Predictions of a model fitted to DFT for materials that may not exist (not first-principles results).

With ML-hybrid DFT (HSE06), we obtain for the (010) surface of Rb2ZnI4 [Pnma] (from the bulk band edges) an ionisation energy of 6.6 eV. Calculations on In₂Cs₃Cl₉(10-10) [P6₃/mmc] (from the bulk band edges) with ML-r2SCAN+rVV10 yield an ionisation energy of 7.0 eV. With ML-hybrid DFT (HSE06), we obtain for SiOS(101) [P4/nmm] (from the bulk band edges) an ionisation energy of 8.2 eV. Calculations on the (131) surface of Tl2Cu(SeO3)2 [C2/m] (from the bulk band edges) with ML-hybrid DFT (HSE06) yield an ionisation energy of 6.3 eV. With ML-DFT (r2SCAN), we obtain for Ag₃AuSO₄Te(111) [P2₁3] (from the bulk band edges) an ionisation energy of 6.0 eV. With ML-DFT (r2SCAN), we obtain for ThGeC₆(21-30) [P6₃mc] (from the bulk band edges) an ionisation energy of 5.0 eV. Calculations on the (110) surface of MgScMoO4 [Imma] (from the bulk band edges) with ML-r2SCAN+U+rVV10 yield an ionisation energy of 4.5 eV. With ML-hybrid DFT (HSE06), we obtain for ZrTiO₄(110) [I4₁md] (from the bulk band edges) an ionisation energy of 8.3 eV.